## SbSeS glass (atomic ratio Sb:Se:S = 16:66:18)
ML-r²SCAN+D3 results
remark: a learned potential made the glass
formation energy per atom: 0.01 eV/atom

## amorphous Si84Sc9Al7 oxynitride with 9% N
ML-DFT (r2SCAN) results
remark: a learned potential made the glass
formation energy per atom: -2.78 eV/atom